The room-temperature ML-estimated linear thermal expansion coefficient of Ca3Zr3Zn3Ge4C2 comes to 11.1 10⁻⁶/K.